| formula | symmetry | case | method | remark | result |
|---|---|---|---|---|---|
| Ti3Sb on ZnO(0001) | - | - | ML-r2SCAN with HSE06 band edges | this method failed a lab check | electron Schottky barrier -0.68 eV |
| amorphous Zr80Al12Ta8 oxide | - | - | ML-r2SCAN with HSE06's shift | a learned potential made the glass; this method failed a lab check | estimated optical band gap (Tauc) 5.04 eV |
| GaNb on amorphous HfO2 with 4.5 O/nm² between them | - | - | ML-r²SCAN | a learned potential made the glass | work per unit area to separate the interface without relaxation 2.87 J/m² |
| ZrTeS | P3m1 | Te self-interstitial | ML-r2SCAN with HSE06 band edges | further charges may be stable | (+/0) thermodynamic transition level above the valence band edge 0.29 eV |
| β-Al₀.₂₅In₀.₂₅Ga₁.₅O₃/β-Al₁.₅In₀.₂₅Ga₀.₂₅O₃ (substrate: β-AlGaO₃(010)) | - | - | an ML model of a dielectric-dependent hybrid+SOC | this method failed a lab check | VBO (β-Al₀.₂₅In₀.₂₅Ga₁.₅O₃ − β-Al₁.₅In₀.₂₅Ga₀.₂₅O₃) 0.25 eV |
| Se (elemental selenium) | P3₁21 | N substitutional | ML-DD-RSH-CAM | further charges may be stable | (+/0) thermodynamic transition level above the valence band edge 0.23 eV |
| Cs₄Li₂Al₃BiCl₁₈ | C2/c | - | ML-HSE | - | estimated band gap Eg 5.10 eV |
| GaN channel with a Sb₂S₅ dielectric | - | - | ML-r2SCAN with hybrid band edges | a learned potential made the glass; this method failed a lab check | conduction band offset (barrier for electrons) 1.08 eV |